Estimates, from a fitted model

For each compound: ML-estimated band gap [eV]; ML-estimated thermal conductivity k [W/(m K)]; ML-estimated dielectric constant
As0.75N0.25 1.01 7.7 16
Al0.03Ga0.97As 1.46 18.9 13
Ho4SnSe4O4 1.24 1.61 19
CrFeBi2Se0.5O5.5 1.48 1.49 31
CsO0.95S0.05H 4.51 0.81 9
Rb0.95Li0.05I 5.73 1.25 5.1
NaTa3Tm4O12 3.13 1.82 20
Cs2AgBi0.53Sb0.47Br6 2.15 0.332 13
Si0.59Pb0.41O2 3.13 6.6 10
SrHf0.6Ti0.4O3 3.61 4.23 55
In8S5.33Te9.67 1.24 0.76 21
CdBaGeS4 3.31 1.09 10
Rb0.9Li0.1YbO2 4.34 2.86 14
Y3Mg0.5GeSe1.75S5.25 2.40 1.05 14
Mo6DyO8 1.21 4.30 16
In2YIS4 2.09 1.01 14